Estimates, from a fitted model

# ML-estimated ionization energy [eV]
MoI2O2F4: 7.8
TeCl2: 6.6
Ba0.98La0.02TiO3: 6.7
CCuNO: 6.3
AgI0.4Cl0.6 (F-43m): 6.6
SnH5CCl3N2 (Amm2): 6.8
MgCd2P2: 5.2
CH5N2InBr3: 6.5
Sr0.99La0.01SnO3: 7.4
LuBr3: 7.8
Cu1.9Tl0.1SnS3: 5.5
Ag2Hg3Se4: 5.8